Estimates, from a fitted model

# ML-estimated formation energy [eV/atom]
AgTm2Te5 is -0.95
TlI3 is -0.34
In7Sn3 is -0.03
Au2MnF8 is -1.59
Al0.96Ga0.04N is -1.61
Nb3SmSe9 is -1.08
Ta2NiS6 is -0.94
ZrBr4 is -1.58
CeSi11Mo (space group I4/mmm) is -0.25
KCo2O2 is -1.27
MgMoS4 is -0.84
Ge2O5 is -1.65
Mo2Ta is -0.10
Pd2Sn is -0.60
NaZnN is -0.23
YbH3 is -0.51
Si3Mo (space group P63/mmc) is -0.35
HfBr4 is -1.58
In12KTe10 is -0.39
Ni2CH2O5 is -1.31
FeAg2SnSe4 is -0.31
LiPbS2 is -0.82
Pt4CaEu4Cl2O16 is -1.98
MoBi2NdBrO7 is -2.08
AgCd3 is -0.05
CdGaBr5 is -1.08
Er0.8Gd0.2CoO2.968 is -2.68
Y2S is -1.56
CrNiBa2O6 is -2.35
Ru2ErBr9 is -0.99
DyOF is -4.22
RuIn is -0.06